Neural-network predictions for real and hypothetical materials (not simulated directly):

Cu3VS4 in P-43m, interstitial H; ML-r2SCAN+rVV10 with HSE06 band edges (remark: further charges may be stable); trap level E_t − E_v (+1/0) 0.72 eV
Co2SiO4 (cobalt orthosilicate) in Fd-3m, cubic; ML-r2SCAN+U, with HSE06's ε∞; static dielectric constant ε_0 9.2
Ia-3 Y2O3(110) on P42/nmc ZrO2(001); ML-r2SCAN+rVV10 with HSE06 band edges; valence band offset ΔE_v (positive if lower in the substrate) 0.49 eV
amorphous indium boron aluminum oxide (In0.51B0.37Al0.12O1.5); ML-r2SCAN+rVV10 (remark: a learned potential made the glass); energy of formation ΔE_f -2.25 eV atom⁻¹
MnNiCo2 in P4/mmm, (103) surface; ML-r2SCAN; WF 4.39 eV
NbRh2 in Cmmm, orthorhombic; ML-r2SCAN; plasma frequency ω_p 4.14 eV
I in W at 750 K; ML-r2SCAN; segregation free energy at grain boundaries (ΔF_seg) -2.34 eV
MgS4Ti2 in Fd-3m, cubic, magnesium interstitial migration, path: the easiest; ML-r2SCAN on a learned potential's paths; activation energy for migration 0.40 eV
amorphous HfSiON (24.8 at.% Hf, 10.6 at.% Si, 51.6 at.% O and 12.9 at.% N); ML-r2SCAN+rVV10 (remark: a learned potential made the glass); density ρ 7.62 g cm⁻³
AlIr3Mn2 in Cmmm, orthorhombic, (100)-oriented surface; ML-r2SCAN; E_ad of H using r²SCAN -0.88 eV
Ga2NbNi4O12V in Fm-3m, cubic, 300 K; ML-r2SCAN; phonon thermal conductivity of the isotopically pure crystal 7.9 W/(m K)
CsTiMo3Pd6F27 in Imm2; ML-HSE06; clamped-ion dielectric permittivity ε(∞) 2.91
RuAl2 in Fddd, Si on Al's site; ML-r2SCAN with HSE06 band edges (remark: further charges may be stable); trap level E_t − E_v (+1/0) 0.57 eV
Cs2Hf2O6Pb in R3, rhombohedral, (12-32)-oriented surface; ML-r2SCAN+D4; specific surface energy 0.69 J/m2
ordered CdSe0.75S0.25 in P1, triclinic, 300 K; ML-r2SCAN; phonon thermal conductivity of the isotopically pure crystal 5.3 W/(m K)
1L α-In2Se3 (octahedral In down) in contact with ZrN(100); ML-r2SCAN+rVV10 with HSE06 band edges (remark: this method failed a lab check); barrier height Φ_Bn -0.46 eV
GaO6RhTiZn in P2_1/m, monoclinic; ML-r2SCAN; heat of formation -2.05 eV atom⁻¹
interface of GaN with In0.125Al0.625Ga0.25N, (0001) orientation, at the in-plane lattice constant of Al0.8125Ga0.1875N; ML-HSE06 with spin–orbit coupling (remark: this method failed a lab check); valence band offset ΔE_v (positive if lower in the second layer) 0.29 eV
amorphous hafnium aluminum silicon oxide (Al/(Hf+Al+Si) = 0.23, Si/(Hf+Al+Si) = 0.17); ML-r2SCAN with HSE06's shift (remark: a learned potential made the glass; this method failed a lab check); estimated optical band gap E_g from the Tauc plot 5.74 eV
interface of β-Al1.25In0.5Ga0.25O3 with β-Al0.75In0.5Ga0.75O3, (−201) orientation, at the in-plane lattice constant of β-AlGaO3; an ML model of a dielectric-dependent hybrid with spin–orbit coupling (remark: this method failed a lab check); conduction band offset ΔE_c (positive if lower in the first layer) -0.44 eV
interface of CaGeO3 with PbZrxSn1−xO3 (x = 0.5), (001) orientation, at the in-plane lattice constant of SrHfO3; an ML model of a dielectric-dependent hybrid with spin–orbit coupling (remark: this method failed a lab check); conduction band offset ΔE_c (positive if lower in the first layer) 1.13 eV
monolayer GeSe on PdTe2; ML-r2SCAN+rVV10; unrelaxed interfacial cleavage energy 0.39 J/m2
Hf2N2O in P4_2/nmc, tetragonal, carriers: holes; ML-HSE06 with spin-orbit coupling where it matters, averaged at 300 K, over all directions; ⟨m_h*⟩ (HSE06) 0.69 m₀
Bi3Cr2GeS7Y5 in I4/mmm, tetragonal; ML-HSE06; estimated bandgap 0.00 eV
Be2Ge2AsP3 in C2, Se on As's site; ML-HSE06 (remark: further charges may be stable); trap level E_t − E_v (+1/0) 1.39 eV
MgCr2O7 (magnesium dichromate) in Cm, monoclinic; ML-r2SCAN (remark: without LO-TO splitting); highest optical phonon frequency at Γ 1080 cm⁻¹
Fm-3m SrF2(111) on Fdd2 PtF4(100), fit 2; ML-r2SCAN+rVV10 with HSE06 band edges; valence band offset ΔE_v (positive if lower in the substrate) -0.37 eV
Cr3Si/GaN(0001) interface; ML-r2SCAN; interfacial energy γ 2.37 J/m2
amorphous Si57Nb22Ta21 oxide; ML-r2SCAN+rVV10 (remark: a learned potential made the glass); energy of formation ΔE_f -2.93 eV atom⁻¹
BaIn4Ni in Pmma, orthorhombic; ML-r2SCAN; bulk modulus K 49.1 GPa
CaF2SiSn in P3m1, trigonal; ML-r2SCAN; static dielectric constant ε_0 27.5
Au9Pd2Sn3 in R-3m, rhombohedral; ML-r2SCAN; shear modulus G 19.5 GPa